Machine-learning estimates, not calculations

R-3m KLuS2(10-11) grown on P42/mnm MgF2(100) / surrogate r2SCAN+rVV10 / work of separation per unit area: 0.39 J/m^2
R-3m RbDyS2(11-20) on Fm-3m RbF(100) / surrogate r2SCAN+rVV10 / work of separation per unit area: 0.49 J/m^2
R-3c Ni3C(10-14) grown on P-6m2 LiPd(10-11) / surrogate r2SCAN+rVV10 / work of separation per unit area: 3 J/m^2
Fm-3m Cu(100) grown on C2/c BiVO4(11-1) / surrogate r2SCAN+rVV10 (remark: this method failed a lab check: work of separation) / work of separation per unit area: 0.99 J/m^2
Pmmn Cu3Al(100) on R-3c Fe2O3(0001) / surrogate r2SCAN+rVV10 (remark: this method failed a lab check: work of separation) / work of separation per unit area: 2.3 J/m^2
Fm-3m ScSb(100) grown on C2/m BiSe2(100) / surrogate r2SCAN+rVV10 (remark: this method failed a lab check: work of separation) / work of separation per unit area: 0.9 J/m^2
P6/mmm HfB2(0001) grown on R-3m YOF(0001) / surrogate r2SCAN+rVV10 (remark: this method failed a lab check: work of separation) / work of separation per unit area: 0.88 J/m^2
Pnma BaI2(001) on Pn-3m Cu2O(111) / surrogate r2SCAN+rVV10 / work of separation per unit area: 0.89 J/m^2
P-3m1 Ti2O(10-10) grown on R-3c CaCO3(0001) / surrogate r2SCAN+rVV10 (remark: this method failed a lab check: work of separation) / work of separation per unit area: 1.59 J/m^2
Cu(111) in contact with WB(110) / surrogate r2SCAN+rVV10 (remark: this method has passed no lab check, and failed one on pairs that react) / interface separation energy: 3.44 J/m^2
I41/amd Zr9S2(001) on I41md TaAs(001) / surrogate r2SCAN+rVV10 / work of separation per unit area: 4.49 J/m^2
R-3m KSmS2(10-14) grown on F-43m ZnTe(100) / surrogate r2SCAN+rVV10 / work of separation per unit area: 0.65 J/m^2
P63/mmc Tc(10-10) grown on P-421c Pd4S(100) / surrogate r2SCAN+rVV10 / work of separation per unit area: 4.1 J/m^2
P63/mmc Tm(10-11) on Pnnm RuAs2(001) / surrogate r2SCAN+rVV10 (remark: this method failed a lab check: work of separation) / work of separation per unit area: 3.82 J/m^2
I4/mmm TaNi2(001) grown on P6/mmm YCu5(10-10) / surrogate r2SCAN+rVV10 / work of separation per unit area: 3.78 J/m^2
Pm-3m Ti3InN(110) grown on P4132 Nb3Al2C(110) / surrogate r2SCAN+rVV10 / work of separation per unit area: 4.04 J/m^2
I-42d CuInS2(110) grown on P-4m2 InGaP2(112) [zincblende (110)] / surrogate r2SCAN+rVV10 / work of separation per unit area: 1.51 J/m^2
I4/mmm Gd2BiO2(001) grown on P-3m1 Er2O2Se(01-11) / surrogate r2SCAN+rVV10 (remark: this method failed a lab check: work of separation) / work of separation per unit area: 1.69 J/m^2
Pm-3m CsBr(110) grown on C2/m BaBiO3(111) / surrogate r2SCAN+rVV10 / work of separation per unit area: 0.54 J/m^2
Im-3m Li(110) grown on P6/mmm SrAg5(11-21) / surrogate r2SCAN+rVV10 / work of separation per unit area: 1.47 J/m^2
P42/mnm MoO2(100) grown on R-3c IrF3(10-14) / surrogate r2SCAN+rVV10 (remark: this method failed a lab check: work of separation) / work of separation per unit area: 2.08 J/m^2
Im-3m W(110) on Pnnm RuSb2(110) / surrogate r2SCAN+rVV10 (remark: this method failed a lab check: work of separation) / work of separation per unit area: 2.82 J/m^2
I4/mmm MoSi2(110) grown on Pm-3m TiTc(110) / surrogate r2SCAN+rVV10 / work of separation per unit area: 4.91 J/m^2
C2/m Nb6C5(021) grown on P63/mmc Tm(10-11) / surrogate r2SCAN+rVV10 / work of separation per unit area: 3.69 J/m^2
P4/mmm BaNb4O6(001) grown on Fm-3m LuS(100) / surrogate r2SCAN+rVV10 / work of separation per unit area: 1.74 J/m^2
I4/mmm NbPd3(001) grown on Pm-3m NbIr3(100) / surrogate r2SCAN+rVV10 / work of separation per unit area: 6.95 J/m^2
P42/mnm MoO2(001) grown on Pm-3m CoAl(111) / surrogate r2SCAN+rVV10 / work of separation per unit area: 2.85 J/m^2
P-3m1 Ta2C(0001) grown on Pm-3n Nb3Sn(110) / surrogate r2SCAN+rVV10 / work of separation per unit area: 4.7 J/m^2
I4/mmm NbPd3(001) grown on Pm-3m KMgF3(100) / surrogate r2SCAN+rVV10 (remark: this method failed a lab check: work of separation) / work of separation per unit area: 1.06 J/m^2
Fd-3m LaMg2(111) grown on R-3c Ga2O3(01-12) / surrogate r2SCAN+rVV10 (remark: this method failed a lab check: work of separation) / work of separation per unit area: 2.44 J/m^2
Pm-3m SrTl(110) grown on R3m MoS2(0001) / surrogate r2SCAN+rVV10 (remark: this method failed a lab check: work of separation) / work of separation per unit area: 0.93 J/m^2
C2/m TaSb2(001) grown on Fm-3m CeO2(111) / surrogate r2SCAN+rVV10 (remark: this method failed a lab check: work of separation) / work of separation per unit area: 2.62 J/m^2